Surrogate-model predictions

polar orthorhombic hafnium oxide, manganese interstitial migration, 2+ charge state by estimated HSE06 => migration barrier 2.8 eV
3C-silicon carbide, phosphorus interstitial migration, 1- charge state by estimated HSE06 => migration barrier 1.67 eV